At the ML-r²SCAN level, the (11-20) surface of La14Ce12O45 (space group P-3) shows a surface energy per unit area of 1.04 J m-2. According to ML-r²SCAN, a (001)-oriented triclinic Mg8Cd8Sn16P31Sb surface (space group #1) has a surface energy per unit area of 0.72 J m-2. At the ML-r2SCAN+rVV10 level, a (11-1)-oriented triclinic Ba10SrMg3 surface (space group #1) shows a surface energy per unit area of 0.41 J m-2. According to ML-r²SCAN, a (0001)-oriented trigonal Pu5Cl4 surface (space group #164) has a surface energy per unit area of 0.21 J m-2.